bilayer of TaFe2P3 by ML-r2SCAN+rVV10 (remark: this method failed a lab check) => work of separation 0.43 J/m²
LiPO3 [R-3] by ML-r2SCAN+rVV10, averaged at 300 K => mean hole mass 4 mₑ
tetragonal Zr6Nb6N13 [I-42m] by ML-DFT-r2SCAN => bulk modulus 282 GPa
cubic Co4NiTe4 [P-43m], V_Co^0 defect, Co-rich by ML-DFT-r2SCAN => formation energy -0.2 eV
KNbO3/K0.5Na0.5Ta0.25Nb0.75O3 on PbSn0.5Ti0.5O3(001) by an ML model of a dielectric-dependent hybrid+SOC (remark: this method failed a lab check) => hole barrier from the first layer into the second 0.0 eV
CeThNi4Ge4 [P4/mmm] by ML-DFT-r2SCAN => phonon-limited resistivity at 300 K 31 μΩ cm
bilayer of NaNbCl6 by ML-r2SCAN+rVV10 (remark: this method failed a lab check) => work of separation 0.22 J/m²
Cu(001)/LiF(110) (rock salt structure) interface by ML-r2SCAN+rVV10 (remark: this method failed a lab check) => work of separation 0.6 J/m²
TaCu2Au3 [P4/mmm] by ML-DFT-r2SCAN => shear modulus 44 GPa
monoclinic ScGa3C2 [Cm] by ML-DFT-r2SCAN => bulk modulus 111 GPa
Mo in Ni at 450 K by ML-DFT-r2SCAN => free energy of segregation to grain boundaries -0.3 eV
rhombohedral Th3CO4 [R-3m] by ML-DFT-r2SCAN => bulk modulus 178 GPa
In0.125Ga0.875As/Hg0.5Zn0.4375Cd0.0625S on GaAs(001) by ML-HSE06+SOC (remark: this method failed a lab check) => hole barrier from the first layer into the second 1.0 eV
antifluorite Mg2C, Ag_Mg defect, in the growth that favours it most by ML-r2SCAN with HSE06 band edges (remark: further charges may be stable) => formation energy with Fermi level in mid gap 2.2 eV
amorphous Ge8Sb43S49 by ML-r2SCAN+rVV10 (remark: a learned potential made the glass) => density 4.3 g/cm³
amorphous P-doped Ga$_2$O$_3$ (20 cation % P) by ML-DFT-r2SCAN (remark: a learned potential made the glass) => static dielectric constant 9
SiGe(100) contacted by PtGa2 by ML-r2SCAN with HSE06 band edges (remark: this method failed a lab check) => electron barrier 0.8 eV
(111)-oriented tetragonal Ta4W surface [I4/m] by ML-r2SCAN+rVV10 => surface energy 3.3 J/m²
(010)-oriented triclinic Y2V2O7 surface [P-1], from the bulk band edges by ML-DFT-HSE06 => ionization energy 4.8 eV
TiS2(0001) (P-3m1)/MoS2(0001) (P63/mmc) by ML-r2SCAN+rVV10 (remark: this method failed a lab check) => work of separation 0.3 J/m²
Nb2SbCo [Fm-3m], (110) surface by ML-DFT-r2SCAN => adsorption energy of F by r2SCAN -2.0 eV
rhombohedral Sr2CdAs2 [R3m] by ML-DFT-r2SCAN => electronic permittivity by r2SCAN 10
In0.8125Ga0.1875As0.6875P0.3125–InGaAs (75% In) heterointerface on In0.4375Ga0.5625P(001) by ML-HSE06+SOC (remark: this method failed a lab check) => hole barrier from the first layer into the second -0.1 eV
film of Ni2Si(101) (Pnma) on MgO(100) (Fm-3m) by ML-r2SCAN+rVV10 with HSE06 band edges (remark: this method failed a lab check) => electron barrier 3.4 eV
Bi4GeO8 [P63mc] by ML-DFT-HSE06 => estimated band gap 3.3 eV
Mo [Im-3m], dilute Ba solute by ML-DFT-r2SCAN => heat of solution from its element 6.2 eV
orthorhombic PtSiSb [Pbca], at 300 K by ML-DFT-r2SCAN => isotopically pure lattice thermal conductivity 17 W/(m K)
orthorhombic ordered ZnAs0.5P0.5 [Pca21] by ML-G0W0 with spin-orbit coupling => estimated band gap 1.2 eV
(10-1)-oriented triclinic LiAlCuAg surface [P1] by ML-DFT-r2SCAN => surface energy 1.0 J/m²
AgMg(110)/SnO2(100) (rutile structure) interface by ML-r2SCAN+rVV10 (remark: this method failed a lab check) => work of separation 2.0 J/m²
Ta-Ti-Bi-Ba-O glass (cation ratio Ta:Ti:Bi:Ba = 74:9:10:7) by ML-DFT-r2SCAN (remark: a learned potential made the glass) => static dielectric constant 20
film of Ni3P(110) (I-4) on Ba3In2O6(001) (I4/mmm) by ML-r2SCAN+rVV10 with HSE06 band edges (remark: this method failed a lab check) => electron barrier -0.2 eV